formula & symmetry & theory & remark & result \\
\hline
amorphous Sr96Hf4 oxynitride with 10% N & - & ML-r2SCAN & a learned potential made the glass & low-frequency dielectric constant 14.7 \\
a-GaGeSiSe (atomic ratio Ga:Ge:Si:Se = 5:15:9:71) & - & an ML model of a learned potential & - & mass density ρ$_m$ 3.76 g/cm3 \\
crystalline ScZrC$_2$ in contact with a-ZrO$_2$, with 4.5 O/nm² at the interface & - & ML-r2SCAN & a learned potential made the glass; this method failed a lab check & EWF 3.56 eV \\
SrLa$_2$SnO$_6$ & R$\bar{3}$, no. 148 & ML-r2SCAN & - & electronic part of the relative permittivity (ε$_{el}$) 4.05 \\